Approximate values from a learned model for real and hypothetical materials (not calculations):

Formula & Symmetry & Case & Theory & Remark & Result \\
\hline
hexagonal ordered Ti10InSb6.5P1.5 & P-6, hexagonal & (10-10) surface & an ML model of the study of adsorption in HSE06 (starting from r2SCAN's structures) & - & adsorption energy of OH by HSE06 -2.09 eV \\
RhSi (110) (FeSi structure)–Mo (110) interface & - & - & ML-r2SCAN+rVV10 & this method failed a lab check & work of separation 4.09 J/m² \\